Ni2SnO5 [C2/c], (112) surface by ML-RPBE → adsorption energy of H by RPBE -1.80 eV
Ti₃Te₂S₆ [Cccm] by ML-r²SCAN+rVV10 → predicted band gap 0.00 eV
CaSeO4 [P21/c] by ML-HSE06 → electronic permittivity 2.85
amorphous Ga₀.₅₂Nb₀.₂₅Bi₀.₂₃O₁.₇₅ by ML-r²SCAN with HSE06's shift (remark: a learned potential made the glass; this method failed a lab check) → predicted Tauc gap 4.04 eV
Y₄Zr₄NiAg₃ [P4/mmm] by ML-r²SCAN → resistivity at 300 K 59 μΩ cm
amorphous Se₀.₄₂Te₀.₂₂Ge₀.₂₁Sb₀.₁₅ by ML-r²SCAN (remark: a learned potential made the glass) → static dielectric constant 18.0
As(0001)–1L-ZrS₂ interface by ML-r²SCAN+rVV10 with HSE06 band edges (remark: this method failed a lab check) → electron barrier 0.26 eV
In₀.₁₈₇₅Ga₀.₈₁₂₅As₀.₁₈₇₅P₀.₈₁₂₅–In₀.₁₈₇₅Al₀.₈₁₂₅As₀.₈₇₅Sb₀.₁₂₅ heterointerface, pseudomorphic on GaAs(001) by ML-HSE06 + spin-orbit coupling (remark: this method failed a lab check) → electron barrier from the first layer into the second -0.13 eV
Y₃ReO₈ [P2₁/c] by ML-HSE06 → predicted band gap 3.08 eV
Sr2Sc7 [R-3m] by ML-r²SCAN → plasma frequency 1.53 eV
amorphous Ta₀.₅₅Si₀.₂₉La₀.₁Y₀.₀₆O₂.₁₉ by ML-r²SCAN (remark: a learned potential made the glass) → formation energy -3.07 eV/atom
CrNi₉Ga₂ [P4/mmm] by ML-r²SCAN → formation energy -0.17 eV per atom